These calculated values have been blurred a little, so none is exact

Within approximate HSE06, Zn on Si's site next to interstitial C in diamond cubic Si [Fd-3m] (remark: Zn_Si–C_i can rearrange into a lower defect) is found to have a fixed-charge binding energy (q = -1) of 1.69 eV.

A nearest-neighbor pair of a Mg_Al substitution and substitutional C on the O sublattice in α-Al2O3 was studied in approximate HSE06 (remark: C_O–Mg_Al(-3) has rearranged away from the named sites), where its binding energy (positive if they attract) (C_O(-2) + Mg_Al(-1) → C_O–Mg_Al(-3)) equals -0.34 eV.

Within approximate HSE06, Si on Hf's site next to interstitial Li in m-HfO2 is found to have a binding energy of the complex formed via Si_Hf(0) + Li_i(+1) → Si_Hf–Li_i(+1) of 1.22 eV.

The C vacancy beside P in place of one Si atom in 4H-SiC was studied in approximate HSE06, where its energy lowering upon pairing, P_Si(+1) + v_C(+2) → P_Si–v_C(+3) equals -1.12 eV.

Within approximate HSE06, magnesium in place of one aluminum atom paired with a nitrogen atom occupying an oxygen site in rhombohedral perovskite LaAlO3 (remark: Mg_Al–N_O(+1) has rearranged away from the named sites; the host may rearrange around Mg_Al–N_O(+1)) is found to have a +2/+1 thermodynamic level below the CBM of 4.18 eV.

The As_Si-C_O complex in low quartz (SiO2) was studied in approximate HSE06 (remark: As_Si–C_O(-3) has rearranged away from the named sites; the host may rearrange around As_Si–C_O(-3); As_Si–C_O(-3) may not be converged; As_Si–C_O can rearrange into a lower defect), where its stabilization energy of the pair in As_Si(-1) + C_O(-2) → As_Si–C_O(-3) equals -0.9 eV.

Interstitial Co [+1] in zinc-blende ZnTe (unpaired electrons: 2) was studied in approximate r2SCAN (remark: The search reached its limit of time before it had tried every likely hop, so a lower path is likelier than usual), where its migration barrier (in all three dimensions) equals 0.58 eV.

Within approximate HSE06, Ga vacancy in β-Ga2O3 (remark: v_Ga(+2) can rearrange into a lower defect; the host may rearrange around v_Ga(+2); v_Ga(+1) can rearrange into a lower defect; the host may rearrange around v_Ga(+1); v_Ga can rearrange into a lower defect) is found to have a thermodynamic +2/+1 level above the valence band of 0.24 eV.